Output of a DFT surrogate for materials that may not exist (not first-principles results)

Ag2In2Sr (2 1 0) surface in #62 | ML-RPBE | DFT-RPBE adsorption energy E_ads of O -0.5 eV
elemental barium in #191, dilute limit of Ag doping | ML-DFT-r2SCAN | ΔH_sol (elemental solute reference) 0.0 eV